rhombohedral MnPtO₃ [R3̄], (0001) face by an ML model of the study of adsorption in HSE06+D4 (starting from r2SCAN's structures) → ΔE_ads(NH₃) at the HSE06-D4 level -1.25 eV